Co1 Ge1 Hf1 in Pnma by ML-DFT (r2SCAN) -> bulk modulus 163 GPa
Ge2 In2 Sc3 Te8 Y2 in C2/m, (001)-oriented surface by ML-r2SCAN+rVV10 -> workfunction 5.0 eV